Neural-network predictions for possibly hypothetical materials (not calculations)

At the ML-r2SCAN meta-GGA level, Cu4Rh4W (space group I4/mmm) shows a predicted band gap of 0.00 eV.

According to ML-r2SCAN meta-GGA, the Ni₉Ga₄In₂Er₂Ce(0001) surface (space group P6̄2m, no. 189) has a work function of 3.81 eV.